Learned estimates of DFT results (not first-principles results).

ML-r2SCAN meta-GGA run on Ir3Au/amorphous SiO2 stack (remark: a learned potential made the glass; this method failed a lab check) finished: effective metal work function = 4.77 eV
ML-r2SCAN meta-GGA run on Sc16GeSb10S5 (space group I4/mmm), (001) surface finished: specific surface energy = 0.51 J m⁻²
ML-r²SCAN+rVV10 with HSE06 band edges run on single-layer BiOI/VTe2 interface (remark: this method failed a lab check) finished: Schottky barrier Φn = 0.05 eV
ML-r2SCAN meta-GGA run on Ag2SnF6 (space group P2_1/c, no. 14) finished: static dielectric constant κ = 6.05
ML-r²SCAN+rVV10 with HSE06 band edges run on Ni3Sn4(001) [C2/m] on NaMgF3(010) [Pnma] (remark: this method failed a lab check) finished: Schottky barrier Φn = 3.41 eV
ML-r2SCAN meta-GGA run on Co with Tl in solid solution (500 K) finished: GB segregation free energy = -0.93 eV
ML-r2SCAN meta-GGA run on Ni7Rh (space group Fm-3m, no. 225) finished: formation energy from the elements = 0.02 eV per atom
ML-HSE06 hybrid DFT run on magnesium metavanadate (space group C2/m, no. 12), vanadium on the Mg site (remark: further charges may be stable) finished: E(1+/0) - E_VBM = 3.04 eV